Machine-learning estimates, not calculations

Formula & Space group & System & Functional & Remark & Result \\
\hline
SiC & F-43m & K migration by the vacancy mechanism, 3C, on Si's site, paired with a vacancy of Si, charge +1 & ML-estimated hybrid DFT (HSE06) & - & migration barrier 5.18 eV \\
alpha-Al$_2$O$_3$ & No. 167 & Ti–Se defect pair (TiAl–SeO) & estimated hybrid DFT (HSE06) & - & pairing energy (> 0 is attractive) for E$_F$ = E$_v$ + E$_g$/2 0.41 eV \\
Si-I & - & Ni–S defect pair (Ni$_\text{i}$–S$_\text{Si}$) & ML-hybrid DFT (HSE06) & - & pairing energy (> 0 is attractive) for (S$_\text{Si}$–Ni$_\text{i}$)$^{0}$ from S$_\text{Si}^{0}$ + Ni$_\text{i}^{0}$ 0.43 eV \\
baddeleyite (ZrO$_2$) & - & C–Ti defect pair (C$_\text{i}$–Ti$_\text{Zr}$) & surrogate hybrid DFT (HSE06) & - & pairing energy (> 0 is attractive) for n-type limit, E$_F$ = E$_c$ -0.02 eV \\
HfO$_2$ & No. 29 & Be–Ca defect pair (Be$_\text{i}$–Ca$_\text{Hf}$) & ML-predicted hybrid DFT (HSE06) & - & pairing energy (> 0 is attractive) for (Ca$_\text{Hf}$–Be$_\text{i}$)$^{-4}$ from Ca$_\text{Hf}^{-2}$ + Be$_\text{i}^{-2}$ -0.2 eV \\
2H-AlN & - & N–C defect pair (N$_\text{i}$–C$_\text{N}$) & ML-predicted hybrid DFT (HSE06) & - & pairing energy (> 0 is attractive) for (C$_\text{N}$–N$_\text{i}$)$^{+3}$ from C$_\text{N}^{+1}$ + N$_\text{i}^{+2}$ 3.07 eV \\
zinc-blende GaAs & - & S–Na defect pair (SAs–NaGa) & ML-hybrid DFT (HSE06) & shallow levels aren't counted & E$_c$ − ε(−1/0) 1.28 eV \\
monoclinic Ga$_2$O$_3$ & - & vacancy–Ta defect pair (VGa–TaGa) & ML-estimated hybrid DFT (HSE06) & - & pairing energy (> 0 is attractive) for (Ta$_\text{Ga}$–V$_\text{Ga}$)$^{-1}$ from Ta$_\text{Ga}^{+2}$ + V$_\text{Ga}^{-3}$ 2.75 eV \\